monoclinic Bi2O7Zr2 (space group C2/m), substitutional vanadium impurity at the Zr site | ML-r²SCAN with HSE06 band edges (remark: further charges may be stable) | transition level above valence band (+1/0): 2.26 eV
ferroelectric orthorhombic HfO2, substitutional Cr impurity at the Hf site | ML-r²SCAN with HSE06 band edges (remark: further charges may be stable) | transition level above valence band (+1/0): 1.35 eV
rhombohedral CdHgSSe (space group R3m), substitutional Ag impurity at the Cd site | ML-DFT-HSE06 (remark: further charges may be stable) | transition level above valence band (+1/0): 0.01 eV
orthorhombic CaO5Ru2 (space group Pnma), interstitial Ru | ML-r²SCAN with HSE06 band edges (remark: further charges may be stable) | transition level above valence band (+1/0): 1.46 eV
tetragonal GaNbO4 (space group I41/a), Nb antisite on the Ga site | ML-DFT-HSE06 (remark: further charges may be stable) | transition level above valence band (+1/0): 4.08 eV
orthorhombic Ca2O6VY (space group Cmc21), substitutional Ho impurity at the Ca site | ML-r²SCAN with HSE06 band edges (remark: further charges may be stable; 4f levels left out) | transition level above valence band (+1/0): 3.52 eV
rhombohedral F6LiSb (space group R-3), Fe interstitial | ML-DFT-HSE06 (remark: further charges may be stable) | transition level above valence band (+1/0): 6.29 eV
orthorhombic Hf3O18Sb2Zn7 (space group Pca21), substitutional F impurity at the O site | ML-r²SCAN with HSE06 band edges (remark: further charges may be stable) | transition level above valence band (+1/0): 3.77 eV
monoclinic As2IrRhTi2 (space group Pm), substitutional O impurity at the As site | ML-DFT-HSE06 (remark: further charges may be stable) | transition level above valence band (+1/0): 0.27 eV
orthorhombic CdHgS2 (space group Pmn21), substitutional N impurity at the S site | ML-r²SCAN+rVV10 with HSE06 band edges (remark: further charges may be stable) | transition level above valence band (+1/0): 0.34 eV
Zn4SeS3 (space group R3m), S on Zn's site | ML-DFT-HSE06 (remark: further charges may be stable) | transition level above valence band (+1/0): 0.26 eV
KTcO4 (space group I41/a), Hf on Tc's site | ML-DD-RSH-CAM (remark: further charges may be stable) | transition level above valence band (+1/0): 3.83 eV
rhombohedral In3O6Sc (space group R-3), interstitial O | ML-DFT-HSE06 (remark: further charges may be stable) | transition level above valence band (+1/0): 0.90 eV
Ba2ZnSb2 (space group Ibam), Ni on Zn's site | ML-DFT-HSE06 (remark: further charges may be stable) | transition level above valence band (+1/0): 0.01 eV
monoclinic Al2CaP4Sr2 (space group C2/m), substitutional Mn impurity at the Al site | ML-DFT-HSE06 (remark: further charges may be stable) | transition level above valence band (+1/0): 0.01 eV
tetragonal AlBiLiSe4 (space group I-4), Bi antisite on the Li site | ML-r²SCAN+rVV10 with HSE06 band edges (remark: further charges may be stable) | transition level above valence band (+1/0): 0.97 eV